Q: What does ML-r²SCAN+rVV10 shifted to the HSE06 gap give for Rb$_{3}$LiBr$_{2}$Cl$_{2}$ (Ima2)?
A: The onset of direct absorption at 10 per μm is 6.58 eV.